amorphous Zr86P14 oxide by ML-r2SCAN (remark: a learned potential made the glass) → static relative permittivity εr 20
Sr2InSe4 (P-1) by ML-HSE06 → predicted electronic band gap 2.0 eV